Estimated by a model fitted to DFT

According to ML-estimated hybrid DFT (HSE06), In replacing C complexed with P replacing C in 3C-silicon carbide in F-43m, #216 has a binding energy (positive if they attract) (In_C(-1) + P_C(+1) → In_C–P_C(0)) of 0.25 eV. According to ML-hybrid DFT (HSE06), F on As's site next to P on As's site in zinc-blende GaAs in F-43m (remark: shallow levels aren't counted) has a transition level above valence band (0/-2) of 1.29 eV. According to estimated hybrid DFT (HSE06), Te replacing Sb complexed with Co at an interstitial site in gallium antimonide (GaSb) (remark: shallow levels aren't counted) has a transition level below conduction band (+2/0) of 0.12 eV. According to ML-predicted hybrid DFT (HSE06), Al on Hf's site next to Be on Hf's site in monoclinic HfO2 in P21/c (remark: shallow levels aren't counted) has a transition level above valence band (0/-1) of 1.17 eV. At the ML-DFT (r2SCAN) level, Mn_{i} migration in zincblende boron arsenide (q = 0) shows a migration barrier of 1.8 eV. According to estimated hybrid DFT (HSE06), Ca replacing B complexed with Mn replacing B in c-boron nitride has a binding energy (positive if they attract) (Ca_B(-1) + Mn_B(+1) → Ca_B–Mn_B(0)) of 1.33 eV. According to surrogate hybrid DFT (HSE06), As on a lattice site complexed with Fe at an interstitial site in carbon (C) in Fd-3m, #227 has a binding energy (positive if they attract) (Fermi level at the valence band's top) of -1.63 eV. According to ML-estimated hybrid DFT (HSE06), Be replacing Sr complexed with K at an interstitial site in tetragonal strontium titanate (remark: shallow levels aren't counted) has a transition level above valence band (+2/+1) of 0.48 eV. According to ML-hybrid DFT (HSE06), Al replacing Hf complexed with W replacing Hf in HZO (HfZrO4) in Pc, #7 (alloy in an ordered configuration) has a binding energy (positive if they attract) (Al_Hf(0) + W_Hf(+2) → Al_Hf–W_Hf(+2)) of 0.36 eV. At the ML-predicted hybrid DFT (HSE06) level, Cl at an interstitial site complexed with F at an interstitial site in silicon (Si) (remark: shallow levels aren't counted) shows a transition level above valence band (+2/0) of 0.22 eV. At the ML-hybrid DFT (HSE06) level, Si on Y's site next to Ti on Y's site in cubic Y2O3 in Ia-3 shows a binding energy (positive if they attract) (Si_Y(0) + Ti_Y(0) → Si_Y–Ti_Y(0)) of 0.91 eV. At the surrogate hybrid DFT (HSE06) level, C on O's site next to N on O's site in Cu2O in Pn-3m shows a binding energy (positive if they attract) (Fermi level at mid-gap) of 0.33 eV. According to ML-estimated hybrid DFT (HSE06), Al replacing Zr complexed with Zn replacing Zr in monoclinic zirconia in P21/c, #14 has a binding energy (positive if they attract) (between neutral defects) of 1.29 eV. According to ML-predicted hybrid DFT (HSE06), Mg on In's site next to interstitial vanadium (V, which isn't a vacancy) in zinc-blende InP in F-43m has a binding energy (positive if they attract) (between neutral defects) of 1.86 eV. According to ML-estimated hybrid DFT (HSE06), In replacing Cd complexed with W replacing Cd in cadmium telluride (CdTe) (remark: shallow levels aren't counted) has a transition level below conduction band (+3/+2) of 1.12 eV. At the ML-predicted DFT (r2SCAN) level, Cd_{i} migration in zinc telluride (ZnTe) (q = 0) shows a migration barrier of 0.73 eV.